Estimates, from a fitted model

For each compound: ML-estimated temperature of fusion [K]; ML-estimated bulk modulus [gigapascals]; ML-estimated highest phonon frequency [cm⁻¹]
LaIn: 1456, 48.7, 118
Ga0.8Fe0.2F3: 1000, 51, 664
Cs2Sr2MnF10: 1024, 36.2, 542
Rb3TbCl6: 1073, 16.1, 264
Ti0.76Nb0.24O0.0021 (space group Cmcm): 1647, 112, 275
InAg9Se6: 1080, 54, 224
Cs1.67Rb0.33: 304, 2.11, 142
CoSbNi: 1231, 143, 255
YbAl: 1253, 52, 231
CsCaI3: 925, 13.1, 177
Ba2Rh3Se2: 1507, 69, 237
AsIO: 585, 18.0, 645
CS: 217, 4.15, 1486
SiTe: 1026, 31.6, 359
Lu26Ga9Ru8 (space group P4/mbm): 1397, 84, 224
Al2Ag2PdS6: 1081, 36.8, 501
KPt2: 1530, 114, 197
TlTcO4: 712, 23.1, 900
MgSn: 782, 41.1, 188
La2Pt3Si5: 1931, 152, 399
InAu (space group Pm-3m): 748, 80, 131
K3CuBr5: 736, 14.7, 223
K6HgCl8: 780, 17.6, 210
Fe2Ge: 1242, 155, 299